Estimated by a model fitted to DFT

When P63/mmc Pm(0001) on P63/mmc Ho(0001) is calculated with estimated r2SCAN+rVV10, the interfacial work of separation is 2.3 J m-2.
When P4/mmm CoPt(100) on P63/mmc Hf(0001) is calculated with estimated r2SCAN+rVV10, the interfacial work of separation is 5.8 J m-2.
We ran estimated r2SCAN+rVV10 on AlSb(110) (F-43m) with a BaO(100) (Fm-3m) overlayer and found that its interfacial work of separation is 0.5 J m-2.
When Na3OCl(100) (Pm-3m) with a ZnTe(110) (F-43m) overlayer is calculated with estimated r2SCAN+rVV10, the interfacial work of separation is 0.5 J m-2.